Machine-learning estimates for materials that may not exist:

Task: estimate the ML-r²SCAN with HSE06 band edges result for Fe on Ra's site in Ra2As2O7 (space group P-1) (remark: further charges may be stable).
Answer: transition level above valence band (+1/0) 2.4 eV

Q: What does ML-DFT-HSE06 give for interstitial sulfur in Fe$_2$S$_3$ (space group C2/m) (remark: further charges may be stable)?
A: The transition level above valence band (+1/0) is 0.6 eV.

Q: What does ML-DFT-HSE06 give for gadolinium replacing cadmium in ordered Cd$_{0.25}$Zn$_{0.75}$Te (space group P$\bar{4}$3m) (remark: further charges may be stable; 4f levels left out)?
A: The transition level above valence band (+1/0) is 2.0 eV.

Task: estimate the ML-r²SCAN with HSE06 band edges result for fluorine replacing sulfur in FeSiS (space group P2$_1$/c) (remark: further charges may be stable).
Answer: transition level above valence band (+1/0) 0.8 eV

Q: What does ML-r²SCAN with HSE06 band edges give for nitrogen replacing oxygen in Rb$_2$CO$_3$ (space group C2/c) (remark: further charges may be stable)?
A: The transition level above valence band (+1/0) is 0.3 eV.

Task: estimate the ML-DFT-HSE06 result for lanthanum replacing barium in BaMg$_2$Sb$_2$ (space group P$\bar{3}$m1) (remark: further charges may be stable).
Answer: transition level above valence band (+1/0) 1.4 eV

Q: What does ML-DFT-HSE06 give for chromium replacing germanium in ZnGeO$_3$ (space group R3c) (remark: further charges may be stable)?
A: The transition level above valence band (+1/0) is 0.9 eV.

Task: estimate the ML-r²SCAN with HSE06 band edges result for a nitrogen vacancy defect in BeGa$_2$GeN$_4$ (space group I$\bar{4}$2m) (remark: further charges may be stable).
Answer: transition level above valence band (+1/0) 3.1 eV

Q: What does ML-r²SCAN+rVV10 with HSE06 band edges give for antisite lutetium on the silver sublattice in AgLuTe$_2$ (space group R$\bar{3}$m) (remark: further charges may be stable)?
A: The transition level above valence band (+1/0) is 1.2 eV.

Task: estimate the ML-r²SCAN with HSE06 band edges result for an oxygen vacancy defect in LaBi$_3$O$_6$ (space group P2$_1$) (remark: further charges may be stable).
Answer: transition level above valence band (+1/0) 2.4 eV

Q: What does ML-DFT-HSE06 give for antimony replacing oxygen in LuTaO$_4$ (space group I4$_1$/a) (remark: further charges may be stable)?
A: The transition level above valence band (+1/0) is 3.4 eV.

Task: estimate the ML-DFT-HSE06 result for chlorine replacing sulfur in IrS$_2$ (space group Pnma) (remark: further charges may be stable).
Answer: transition level above valence band (+1/0) 1.0 eV

Q: What does ML-r²SCAN with HSE06 band edges give for interstitial oxygen in La$_2$O$_3$ (space group Cmc2$_1$) (remark: further charges may be stable)?
A: The transition level above valence band (+1/0) is 0.7 eV.

Q: What does ML-DFT-HSE06 give for lithium replacing magnesium in BiMgVO$_5$ (space group P2$_1$/c) (remark: further charges may be stable)?
A: The transition level above valence band (+1/0) is 0.4 eV.

Q: What does ML-r²SCAN+rVV10 with HSE06 band edges give for antisite silver on the niobium sublattice in Ag$_3$NbO$_4$ (space group P$\bar{4}$3m) (remark: further charges may be stable)?
A: The transition level above valence band (+1/0) is 0.5 eV.

Task: estimate the ML-DFT-HSE06 result for zirconium replacing yttrium in Y$_2$Se$_3$ (space group Fddd) (remark: further charges may be stable).
Answer: transition level above valence band (+1/0) 1.8 eV

Q: What does ML-DFT-HSE06 give for Zn on Ge's site in Li2ZnGeS4 (space group I-4) (remark: further charges may be stable)?
A: The transition level above valence band (+1/0) is 0.7 eV.

Task: estimate the ML-r²SCAN+rVV10 with HSE06 band edges result for arsenic replacing gallium in AgNaGa$_2$Te$_4$ (space group I$\bar{4}$2m) (remark: further charges may be stable).
Answer: transition level above valence band (+1/0) 0.3 eV

Q: What does ML-DFT-HSE06 give for interstitial silicon in Ga$_2$SiS (space group I$\bar{4}$2d) (remark: further charges may be stable)?
A: The transition level above valence band (+1/0) is 1.0 eV.

Q: What does ML-r²SCAN+rVV10 with HSE06 band edges give for copper replacing calcium in CaHgSn$_2$As$_4$ (space group I$\bar{4}$) (remark: further charges may be stable)?
A: The transition level above valence band (+1/0) is 0.1 eV.

Task: estimate the ML-DFT-HSE06 result for Ge vacancy in BaGe2P2 (space group P42mc) (remark: further charges may be stable).
Answer: transition level above valence band (+1/0) 0.3 eV

Q: What does ML-r²SCAN+rVV10 with HSE06 band edges give for titanium replacing aluminum in InGaAlAs$_3$ (space group Imm2) (remark: further charges may be stable)?
A: The transition level above valence band (+1/0) is 0.5 eV.

Q: What does ML-DFT-HSE06 give for yttrium replacing strontium in Sr$_4$AlNbO$_8$ (space group P2$_1$/c) (remark: further charges may be stable)?
A: The transition level above valence band (+1/0) is 4.0 eV.

Q: What does ML-r²SCAN with HSE06 band edges give for tin replacing arsenic in As$_2$Te$_3$ (space group Pnma) (remark: further charges may be stable)?
A: The transition level above valence band (+1/0) is 0.3 eV.